Estimates for ideal, clean interfaces

With ML-estimated r2SCAN+rVV10, we obtain for a Cmcm ScGe$_{2}$(021)/Fm$\bar{3}$m NbN(100) stack a work of separation of 1.67 J m-2. With ML-estimated r2SCAN+rVV10, we obtain for a Fm$\bar{3}$m ZrC(100)/Pm$\bar{3}$n V$_{3}$Sb(100) stack a work of separation of 3.51 J m-2. Calculations on a P6/mmm SrAg$_{5}$(11$\bar{2}$1)/P2$_{1}$/m TiS$_{3}$(10$\bar{1}$) stack with ML-estimated r2SCAN+rVV10 (remark: this method failed a lab check: work of separation) yield a work of separation of 1.15 J m-2. Calculations on a Fd$\bar{3}$m SrPd$_{2}$(110)/I4/m Zr$_{5}$Te$_{4}$(110) stack with ML-estimated r2SCAN+rVV10 yield a work of separation of 1.81 J m-2. Calculations on a Cmcm CrB(111)/P6$_{3}$/mmc Mo$_{2}$GaC(0001) stack with ML-estimated r2SCAN+rVV10 yield a work of separation of 5.73 J m-2. With ML-estimated r2SCAN+rVV10, we obtain for an I4/mmm NbPd$_{3}$(001)/Fm$\bar{3}$m CdF$_{2}$(110) stack (remark: this method failed a lab check: work of separation) a work of separation of 2.24 J m-2. With ML-estimated r2SCAN+rVV10, we obtain for Fm-3m Ag(100) on I4/mmm Gd2BiO2(101) a work of separation of 1.09 J m-2. With ML-estimated r2SCAN+rVV10, we obtain for a Pm$\bar{3}$m NiAl(110)/I$\bar{4}$2d CuAlTe$_{2}$(110) stack (remark: this method failed a lab check: work of separation) a work of separation of 1.12 J m-2.